Surrogate-model predictions

zinc-blende GaP, pair made of I on the P site and Cl in an interstitial position by ML-predicted HSE06 -> pairing energy (I_{P}²⁺ + Clᵢ¹⁺ -> (I_{P}-Clᵢ)³⁺, energy released on pairing) -0.61 eV